Rough figures, taken from calculations and perturbed at random.

Approximate r2SCAN impurity-vacancy binding energy (positive for attraction) for V<sub>Au</sub>-mediated Ag<sub>Au</sub> diffusion in gold: about 0.06 eV.
Approximate r2SCAN predicts the Gibbs energy of GB segregation for Ta alloyed with Cl (T = 900 K) to be -3.18 eV.
Our approximate r2SCAN estimate of the E<sub>seg</sub> at the most stable site for Ti alloyed with I (T = 500 K) is about -0.48 eV.
The metastable (+1/0) CTL below the CBM obtained with approximate HSE06 for a Sn<sub>Hf</sub>-Cu<sub>i</sub> pair in monoclinic hafnium dioxide is about 1.50 eV.
When crystalline Mo3Au on amorphous ZrO2 with 4.5 O/nm² between them (remark: a learned potential made the glass) is treated with approximate r2SCAN, the unrelaxed work of separation is 3.26 J/m².
Q: What is the approximate HSE06 complex binding energy (energy released on pairing) for neutral pair from neutral constituents for a C<sub>N</sub>-Hf<sub>Al</sub> pair in aluminum nitride? A: about 4.4 eV.
